Estimated by a model fitted to DFT

[ML-predicted r2SCAN+rVV10] P63mc AlN(11-20) on P2/c InNbO4(010): work of separation (WoS) = 2.82 J m-2
[ML-predicted r2SCAN+rVV10] cubic Rb2Te(111) grown on β-Zr2N2S(0001): work of separation (WoS) = 0.41 J m-2